Estimates for ideal, clean interfaces

Fm-3m HoTe(100) on Fd-3m Fe3O4(100) by ML-estimated r²SCAN+rVV10 => work of separation 2.13 J/m²
YNi$_2$ (100) (Fd-3m)/TaO$_2$ (100) (P4$_2$/mnm) interface by ML-estimated r²SCAN+rVV10 => work of separation 2.48 J/m²
InAs (100) (F-43m)/Ca$_4$P$_2$O (001) (I4/mmm) interface by ML-estimated r²SCAN+rVV10 => work of separation 0.97 J/m²
Ni$_2$Ge (100) (Pnma)/PbTiO$_3$ (110) (Pm-3m) interface by ML-estimated r²SCAN+rVV10 (remark: this method failed a lab check: work of separation) => work of separation 1.28 J/m²
MgGeP$_2$ (001) (I-42d)/SrS$_2$ (112) (I4/mcm) interface by ML-estimated r²SCAN+rVV10 => work of separation 0.93 J/m²
Nb (110) (Im-3m)/Ga$_2$Te$_5$ (121) (I4/m) interface by ML-estimated r²SCAN+rVV10 (remark: this method failed a lab check: work of separation) => work of separation 2.83 J/m²
Cu$_3$Au (111)/Ti-terminated Mn5Si3-type Ti$_5$Si$_3$ (0001) interface by ML-estimated r²SCAN+rVV10 (remark: this method has passed no lab check, and failed one on pairs that react) => work of separation 3.72 J/m²
Fm-3m PtSn2(110) on Pm-3m TbHg(111) by ML-estimated r²SCAN+rVV10 => work of separation 2.12 J/m²
Ga$_2$O$_3$ (10-11) (R-3c)/ScNbO$_4$ (010) (P2/c) interface by ML-estimated r²SCAN+rVV10 => work of separation 1.4 J/m²
ScAl$_3$ (111) (Pm-3m)/HfSe$_2$ (0001) (P-3m1) interface by ML-estimated r²SCAN+rVV10 (remark: this method failed a lab check: work of separation) => work of separation 0.6 J/m²
Mo$_3$Si (110) (Pm-3n)/Ta$_2$Se$_3$ (10-1) (P2$_1$/m) interface by ML-estimated r²SCAN+rVV10 => work of separation 2.13 J/m²
NdMg$_2$ (111) (Fd-3m)/Ag$_3$Sn (100) (Pmmn) interface by ML-estimated r²SCAN+rVV10 => work of separation 1.97 J/m²